{"compound": "orthorhombic LiCo₃As₂₄Pd₈", "space_group": "Pbca", "method": "ML-PBEsol", "atomic volume [A^3/atom]": 17.4}
{"compound": "Zn3Al2Ge3O12", "space_group": "C2", "method": "ML-r²SCAN", "atomic volume [A^3/atom]": 10.6}
{"compound": "monoclinic WIn₂KF₈", "space_group": "C2/m", "method": "ML-r2SCAN+U", "atomic volume [A^3/atom]": 18.4}
{"compound": "cubic Co₂Hf", "space_group": "Fd3̄m", "method": "ML-r²SCAN", "atomic volume [A^3/atom]": 13.5}
{"compound": "Mg2Al2O5", "space_group": "P-3m1", "method": "ML-r2SCAN+rVV10", "atomic volume [A^3/atom]": 10.01}
{"compound": "trigonal Ti₂CuSr₃O₉", "space_group": "P3̄m1", "method": "ML-r²SCAN", "atomic volume [A^3/atom]": 11.6}
{"compound": "monoclinic Re₂OCl₈", "space_group": "C2/m", "method": "ML-HSE06", "atomic volume [A^3/atom]": 26.0}
{"compound": "orthorhombic Al₅Cu₆", "space_group": "Cmmm", "method": "ML-r²SCAN", "atomic volume [A^3/atom]": 13.3}